Output of a DFT surrogate for possibly hypothetical materials (not calculations).

- TaS2/1L α-In2Se3 (octahedral In down) junction: ML-r²SCAN+rVV10 with HSE06 band edges (remark: this method failed a lab check) electron barrier 0.65 eV
- Mg5HgS6 in C2/c: ML-r2SCAN shear modulus 46.3 GPa
- V3Pt on Si(110), with segregated Ge: ML-r²SCAN with HSE06 band edges (remark: this method failed a lab check) electron barrier 0.51 eV
- amorphous P73La22Fe5 oxide: ML-r²SCAN with HSE06's shift (remark: a learned potential made the glass; this method failed a lab check) estimated Tauc gap 6.27 eV
- Re3IrSi4 in R3: ML-r2SCAN resistivity at 300 K 104 μΩ cm
- AgTlMo2O8 (010) surface in P2/c: ML-r2SCAN ionization potential 6.68 eV
- Tl-doped Au at 600 K: ML-r2SCAN free energy of segregation to grain boundaries -0.38 eV
- YScGa2PO7 in P-1: ML-r2SCAN formation energy -2.76 eV/atom
- MoSi2(001) [I4/mmm] deposited on GaF3(01-12) [R-3c]: ML-r²SCAN+rVV10 with HSE06 band edges (remark: this method failed a lab check) electron barrier 1.27 eV
- BaMoO4(001) [I4_1/a] with a Mn2Au(001) [I4/mmm] overlayer: ML-r²SCAN+rVV10 (remark: this method failed a lab check) work of separation 1.11 J/m²
- Cr2Te3 in R-3c, (01-12) surface: ML-r2SCAN adsorption energy of H by r2SCAN 0.40 eV
- Tl2GeI2Cl2 in P1: ML-r²SCAN+rVV10 bulk modulus 15.6 GPa